{"formula": "amorphous Te57Ge23Si20 oxide", "xc": "ML-r2SCAN+rVV10", "remark": "a learned potential made the glass", "Young modulus [GPa]": 51.0}
{"formula": "amorphous HfAlTaOx (Hf:Al:Ta = 76:16:8)", "xc": "ML-r2SCAN+rVV10", "remark": "a learned potential made the glass", "Young modulus [GPa]": 149}
{"formula": "amorphous BSiAlOx (B:Si:Al = 56:33:11)", "xc": "ML-r2SCAN+rVV10", "remark": "a learned potential made the glass", "Young modulus [GPa]": 40.0}
{"formula": "amorphous Ag–Ga–Te (31 at.% Ag, 19 at.% Ga and 50 at.% Te)", "xc": "ML-r2SCAN+rVV10", "remark": "a learned potential made the glass", "Young modulus [GPa]": 34.8}
{"formula": "amorphous Ti–Ni (88 at.% Ti and 12 at.% Ni)", "xc": "ML-DFT-r2SCAN", "remark": "a learned potential made the glass; the modulus is about 15% above a fully relaxed glass's", "Young modulus [GPa]": 90}
{"formula": "amorphous SiPLaAlOx (Si:P:La:Al = 54:16:16:14)", "xc": "ML-r2SCAN+rVV10", "remark": "a learned potential made the glass", "Young modulus [GPa]": 65}
{"formula": "amorphous BiTaTiOx (Bi:Ta:Ti = 47:38:15)", "xc": "ML-r2SCAN+rVV10", "remark": "a learned potential made the glass", "Young modulus [GPa]": 71}
{"formula": "amorphous N44Si33Al23 oxide", "xc": "ML-r2SCAN+rVV10", "remark": "a learned potential made the glass", "Young modulus [GPa]": 61}
{"formula": "amorphous Fe–Si–B (82 at.% Fe, 6 at.% Si and 12 at.% B)", "xc": "ML-DFT-r2SCAN", "remark": "a learned potential made the glass; the modulus is about 15% above a fully relaxed glass's", "Young modulus [GPa]": 160}
{"formula": "amorphous NiTa (atomic ratio Ni:Ta = 80:20)", "xc": "ML-DFT-r2SCAN", "remark": "a learned potential made the glass; the modulus is about 15% above a fully relaxed glass's", "Young modulus [GPa]": 142}
{"formula": "amorphous Si55Ba32Ca13 oxynitride with 46% N", "xc": "ML-r2SCAN+rVV10", "remark": "a learned potential made the glass", "Young modulus [GPa]": 77}
{"formula": "amorphous Zn–Ge–Sb–Te (6 at.% Zn, 12 at.% Ge, 6 at.% Sb and 76 at.% Te)", "xc": "ML-r2SCAN+rVV10", "remark": "a learned potential made the glass", "Young modulus [GPa]": 21.0}
{"formula": "amorphous SnTeS (atomic ratio Sn:Te:S = 10:30:60)", "xc": "ML-r2SCAN+rVV10", "remark": "a learned potential made the glass", "Young modulus [GPa]": 16.8}
{"formula": "amorphous In–Ge–Se (21 at.% In, 27 at.% Ge and 52 at.% Se)", "xc": "ML-r2SCAN+rVV10", "remark": "a learned potential made the glass", "Young modulus [GPa]": 32.2}
{"formula": "amorphous silicon zirconium oxide (Si0.97Zr0.03O2)", "xc": "ML-r2SCAN+rVV10", "remark": "a learned potential made the glass", "Young modulus [GPa]": 67}
{"formula": "amorphous In-B-O-N (cation ratio In:B = 68:32, N/(N+O) = 0.64)", "xc": "ML-r2SCAN+rVV10", "remark": "a learned potential made the glass", "Young modulus [GPa]": 97}
{"formula": "amorphous Ti54Y26Hf20", "xc": "ML-DFT-r2SCAN", "remark": "a learned potential made the glass; the modulus is about 15% above a fully relaxed glass's", "Young modulus [GPa]": 60}
{"formula": "amorphous Fe–Mg–Nb–B (69 at.% Fe, 16 at.% Mg, 6 at.% Nb and 9 at.% B)", "xc": "ML-DFT-r2SCAN", "remark": "a learned potential made the glass; the modulus is about 15% above a fully relaxed glass's", "Young modulus [GPa]": 115}
{"formula": "amorphous Hf60Al33Pd7 oxide", "xc": "ML-r2SCAN+rVV10", "remark": "a learned potential made the glass", "Young modulus [GPa]": 150}
{"formula": "amorphous Si-Al-Ta-O-N (cation ratio Si:Al:Ta = 53:25:22, N/(N+O) = 0.5)", "xc": "ML-r2SCAN+rVV10", "remark": "a learned potential made the glass", "Young modulus [GPa]": 157}
{"formula": "amorphous Si-Sr-O-N (cation ratio Si:Sr = 79:21, N/(N+O) = 0.13)", "xc": "ML-r2SCAN+rVV10", "remark": "a learned potential made the glass", "Young modulus [GPa]": 76}
{"formula": "amorphous InSnSiOx (In:Sn:Si = 42:37:21)", "xc": "ML-r2SCAN+rVV10", "remark": "a learned potential made the glass", "Young modulus [GPa]": 104}
{"formula": "amorphous Cr82Lu18 oxide", "xc": "ML-r2SCAN+rVV10", "remark": "a learned potential made the glass", "Young modulus [GPa]": 48.9}
{"formula": "amorphous BiSnInOx (Bi:Sn:In = 47:36:17)", "xc": "ML-r2SCAN+rVV10", "remark": "a learned potential made the glass", "Young modulus [GPa]": 73}
{"formula": "amorphous Si0.644C0.253N0.103:H (13 at.% H, 2.603 g/cc)", "xc": "ML-r2SCAN+rVV10", "remark": "a learned potential made the glass", "Young modulus [GPa]": 180}
{"formula": "amorphous B71Si29 oxide", "xc": "ML-r2SCAN+rVV10", "remark": "a learned potential made the glass", "Young modulus [GPa]": 32.3}
{"formula": "amorphous Si48B42Al10 oxide", "xc": "ML-r2SCAN+rVV10", "remark": "a learned potential made the glass", "Young modulus [GPa]": 46.8}
{"formula": "amorphous Fe–Ti–B (82 at.% Fe, 7 at.% Ti and 11 at.% B)", "xc": "ML-DFT-r2SCAN", "remark": "a learned potential made the glass; the modulus is about 15% above a fully relaxed glass's", "Young modulus [GPa]": 149}
{"formula": "amorphous B77Te23 oxynitride with 47% N", "xc": "ML-r2SCAN+rVV10", "remark": "a learned potential made the glass", "Young modulus [GPa]": 66}
{"formula": "amorphous Zr–Ge–As–Se (13 at.% Zr, 27 at.% Ge, 29 at.% As and 31 at.% Se)", "xc": "ML-r2SCAN+rVV10", "remark": "a learned potential made the glass", "Young modulus [GPa]": 39.5}
{"formula": "amorphous Ge–Se–S (53 at.% Ge, 31 at.% Se and 16 at.% S)", "xc": "ML-r2SCAN+rVV10", "remark": "a learned potential made the glass", "Young modulus [GPa]": 35.4}
{"formula": "amorphous SiBAlOx (Si:B:Al = 75:20:5)", "xc": "ML-r2SCAN+rVV10", "remark": "a learned potential made the glass", "Young modulus [GPa]": 56}